Surrogate-model predictions

According to surrogate HSE06, a nearest-neighbor pair of Se on the C site and an As atom occupying a Si site in 4H-SiC (P63mc) (remark: shallow levels aren't counted) has a transition level above valence band (+2/+1) of 1.57 eV.
According to ML-predicted HSE06, Cl on O's site next to interstitial O in α-Al2O3 has a complex binding energy, Cl_O(+1) + O_i(0) → Cl_O–O_i(+1) of 0.4 eV.
At the ML-estimated HSE06 level, Mn substituting for Hf next to a N_i interstitial in monoclinic HfO2 shows a binding energy (positive if they attract) (Fermi level at mid-gap) of 0.91 eV.
According to ML-estimated HSE06, Be on Al's site next to Sc on Al's site in zinc-blende AlAs (F-43m) has a Fermi-level-dependent binding energy at the conduction band's bottom of 0.06 eV.
At the ML-predicted HSE06 level, the La_Hf-Ta_Zr complex in Hf0.5Zr0.5O2 in hafnia's polar orthorhombic form, with Hf and Zr in alternate (001) planes shows a binding energy (positive if they attract) (La_Hf(0) + Ta_Zr(+1) → La_Hf–Ta_Zr(+1)) of 0.12 eV.
At the estimated HSE06 level, substitutional In on the Ti site with an empty Ti lattice site as its nearest neighbour in tetragonal SrTiO3 (I4/mcm) (remark: shallow levels aren't counted) shows a ε(-1/-5) above the valence band maximum of 1.33 eV.
At the ML-estimated HSE06 level, Si substituting for B as a nearest neighbour of Y substituting for B in zinc-blende BN shows a pair binding energy (Si_B(-1) + Y_B(0) → Si_B–Y_B(-1)) of 0.97 eV.
According to surrogate HSE06, a substitutional C atom next to interstitial vanadium in diamond cubic Si has a pair binding energy for E$_F$ at the CBM (positive means attraction) of 0.26 eV.